Machine-learning estimates, not calculations

[surrogate r²SCAN+rVV10] Fm-3m ScB12(110) on Pm-3m KHgF3(110) (remark: this method failed a lab check: work of separation): work of separation = 3.1 J/m²